## Ca1 In1 Sr1 Zn1 (space group F-43m)
ML-r2SCAN results
formation energy from the elements: -0.38 eV per atom

## Gd1 Li1 Na1 Nb1 O5 (space group P4/nmm), absolute temperature 300 K
ML-r2SCAN results
phonon thermal conductivity of the isotopically pure crystal: 3.6 W/m-K